Estimated by a model fitted to DFT

At the ML-r2SCAN+rVV10 level, a film of LaCu<sub>2</sub>(10-11) (P6/mmm) on TaAs<sub>2</sub>(10-1) (C2/m) shows a W<sub>sep</sub> of 2.13 J/m2.

At the ML-r2SCAN+rVV10 level, a film of MoO<sub>2</sub>(100) (P2<sub>1</sub>/c) on SrHg(111) (Pm-3m) shows a W<sub>sep</sub> of 1.54 J/m2.